Estimated by a model fitted to DFT

With ML-predicted r2SCAN+rVV10, we obtain for Fm-3m Pd(110) on Fm-3m Xe(110) (remark: this method failed a lab check: work of separation) an ideal work of separation (W_sep) of 0.29 J m⁻².
Calculations on Au (001) on YTaO4 (010) (M′-fergusonite structure) with ML-predicted r2SCAN+rVV10 (remark: this method failed a lab check: a work of adhesion's change between two substrates) yield a separation work of 0.61 J m⁻².
With ML-predicted r2SCAN+rVV10, we obtain for Pnma ZrPtGe(001) on P63/mmc Mo2GaC(10-10) an ideal work of separation (W_sep) of 2.22 J m⁻².
Calculations on ScS (100) (Fm-3m) deposited on AgBr (100) (Fm-3m) with ML-predicted r2SCAN+rVV10 (remark: this method failed a lab check: work of separation) yield an ideal work of separation (W_sep) of 1.04 J m⁻².
With ML-predicted r2SCAN+rVV10, we obtain for Ni2In3 (01-11) (P-3m1) deposited on DyH2 (110) (Fm-3m) an ideal work of separation (W_sep) of 1.52 J m⁻².
Calculations on I4/mmm In(110) on Pm-3m CuAu3(100) with ML-predicted r2SCAN+rVV10 yield an ideal work of separation (W_sep) of 2.22 J m⁻².
Calculations on Ir (001) on LaGaO3 (120) (orthorhombic perovskite structure) with ML-predicted r2SCAN+rVV10 (remark: this method failed a lab check: a work of adhesion's change between two substrates) yield a separation work of 1.76 J m⁻².
Calculations on Im-3m Ta(110) on F-43m InP(100) with ML-predicted r2SCAN+rVV10 (remark: this method failed a lab check: work of separation) yield an ideal work of separation (W_sep) of 3.33 J m⁻².
Calculations on SiTe2 (10-10) (P-3m1) deposited on SiO2 (100) (P41212) with ML-predicted r2SCAN+rVV10 (remark: this method failed a lab check: work of separation) yield an ideal work of separation (W_sep) of 1.86 J m⁻².
With ML-predicted r2SCAN+rVV10, we obtain for K (111) (Im-3m) deposited on Sr2NBr (0001) (R-3m) (remark: this method failed a lab check: work of separation) an ideal work of separation (W_sep) of 0.43 J m⁻².
Calculations on Im-3m Fe(111) on Fm-3m Na2O(111) with ML-predicted r2SCAN+rVV10 (remark: this method failed a lab check: work of separation) yield an ideal work of separation (W_sep) of 2.05 J m⁻².
Calculations on Ni2Ge (001) (Pnma) deposited on NaRhO2 (10-14) (R-3m) with ML-predicted r2SCAN+rVV10 (remark: this method failed a lab check: work of separation) yield an ideal work of separation (W_sep) of 2.07 J m⁻².
With ML-predicted r2SCAN+rVV10, we obtain for R-3m SrNiF6(11-20) on P63/mmc InGaO3(10-10) an ideal work of separation (W_sep) of 0.57 J m⁻².
With ML-predicted r2SCAN+rVV10, we obtain for YSi (001) (Cmcm) deposited on Na (100) (Im-3m) an ideal work of separation (W_sep) of 0.75 J m⁻².
With ML-predicted r2SCAN+rVV10, we obtain for NdHg (100) (Pm-3m) deposited on TaC (100) (Fm-3m) an ideal work of separation (W_sep) of 2.08 J m⁻².
Calculations on Pt (110) (Fm-3m) deposited on Ta2Si (112) (I4/mcm) with ML-predicted r2SCAN+rVV10 yield an ideal work of separation (W_sep) of 5.64 J m⁻².